Estimates, from a fitted model

Columns: ML-estimated lattice thermal conductivity [W/m·K]; ML-estimated formation energy [eV/atom]; ML-estimated melting temperature [K]; ML-estimated bulk modulus B [GPa]; ML-estimated total thermal conductivity [W/(m K)]
NbCoIn is 6.5, -0.15, 1424, 160, 6.9
GeP₇Pt₃ is 17.2, -0.53, 1453, 180, 13.5
CoSi₀.₉₁O₀.₀₉ is 8.2, -0.53, 1588, 200, 8.3
K₄SnTe₄ is 0.400, -0.97, 910, 13, 0.68
Mn₂O₅STi₂ is 3.97, -2.58, 1627, 130, 2.45
RuGe₀.₃Sb₂Te₀.₇ (Im3̄) is 1.70, -0.29, 1220, 90, 2.26
As₂Mg₂Yb is 3.98, -1.07, 1733, 55, 3.57
Fe₂.₄₂Ni₀.₅₈P is 5.1, -0.39, 1309, 170, 6.8